Crystal, Space group, System, Method, Remark, E(+1/0) - E_VBM [eV]
AlCoO3, #8, native aluminum interstitial (Al_i), ML-DD-RSH-CAM, further charges may be stable, 4.0
Zr3N4 (zirconium(IV) nitride), #220, niobium-on-zirconium substitution (Nb_Zr), ML-r2SCAN with HSE06 band edges, further charges may be stable, 1.6
As4CdGa4S, #160, silicon-on-gallium substitution (Si_Ga), ML-DD-RSH-CAM, further charges may be stable, 1.5
As4Si2Sr3, #15, selenium-on-arsenic substitution (Se_As), ML-HSE06, further charges may be stable, 1.5
ZnPt(CN)4 (zinc tetracyanoplatinate), #132, missing zinc atom (v_Zn), ML-HSE06, further charges may be stable, 0.9
C2MnO6Sr, #155, niobium-on-manganese substitution (Nb_Mn), ML-r2SCAN with HSE06 band edges, further charges may be stable, 3.3
MgF2 (magnesium fluoride), #136, oxygen-on-fluorine substitution (O_F), ML-DD-RSH-CAM, further charges may be stable, 3.9
Ba2PdO4, Pbam, Pm on Pd's site, ML-HSE06, further charges may be stable; 4f levels left out, 0.3
CdHgS2, #31, hydrogen interstitial defect (H_i), ML-DD-RSH-CAM, further charges may be stable, 1.6
CaP2Si, #122, cerium-on-calcium substitution (Ce_Ca), ML-HSE06, further charges may be stable, 1.8
N2OZr2, #139, oxygen on the nitrogen site (O_N), ML-r2SCAN with HSE06 band edges, further charges may be stable, 2.6
O6SrTeTi, #149, fluorine-on-oxygen substitution (F_O), ML-r2SCAN with HSE06 band edges, further charges may be stable, 3.4
C6H6NO6PZn, #11, missing zinc atom (v_Zn), ML-r2SCAN+rVV10 with HSE06 band edges, further charges may be stable, 0.9
RuO2 (ruthenium(IV) oxide), #58, chlorine-on-oxygen substitution (Cl_O), ML-HSE06, further charges may be stable, 1.5
AsInS4, #82, molybdenum-on-arsenic substitution (Mo_As), ML-HSE06, further charges may be stable, 1.3
MoS4W, #187, rhenium-on-molybdenum substitution (Re_Mo), ML-DD-RSH-CAM, further charges may be stable, 1.0
CaS (calcium sulfide), #225, lanthanum-on-sulfur substitution (La_S), ML-r2SCAN with HSE06 band edges, further charges may be stable, 2.4
O8SiZr3, #121, magnesium-on-silicon substitution (Mg_Si), ML-r2SCAN with HSE06 band edges, further charges may be stable, 0.9
AcTe4Tl5, #156, scandium-on-actinium substitution (Sc_Ac), ML-HSE06, further charges may be stable, 0.0
B4NiO7, #40, native oxygen interstitial (O_i), ML-HSE06, further charges may be stable, 0.8
Ba3GeO4, #31, missing germanium atom (v_Ge), ML-HSE06, further charges may be stable, 0.8
Ag2SO3, P21/c, Cl on O's site, ML-HSE06, further charges may be stable, 1.6
BaS2SeZr, #123, missing selenium atom (v_Se), ML-r2SCAN with HSE06 band edges, further charges may be stable, 1.2
CdS (cadmium sulphide), #186, samarium-on-cadmium substitution (Sm_Cd), ML-r2SCAN+rVV10 with HSE06 band edges, further charges may be stable; 4f levels left out, 2.2